ScIr in contact with GaSb(110) | ML-DFT-r2SCAN | interface energy: 0.52 J/m²
Ca3GeSe2S2 [P31] | ML-HSE06 with spin-orbit coupling | predicted Eg: 1.45 eV
monoclinic Nb₃LiO₈ [No. 8] | ML-DFT-r2SCAN | G-modulus: 46.0 GPa
orthorhombic IrRhBe₂ [No. 25] | ML-DFT-r2SCAN | plasma energy: 7.17 eV